# Surrogate-model predictions

C8H8INO in P21/c, (100) surface; ML-DFT-r2SCAN; direction-averaged surface stress (tensile positive): 0.1 N/m